Y(0001) on La-ended La2SiO5(010) (X1 oxyorthosilicate structure)
functional: ML-r2SCAN+rVV10
remark: this method failed a lab check
W_sep: 1.51 J m⁻²

cubic ZnS (F-43m), Ag substitutional on Zn (Ag_Zn)
functional: ML-DFT (r2SCAN)
remark: further charges may be stable
charge-state transition level (0/−1) referenced to the VBM: 0.83 eV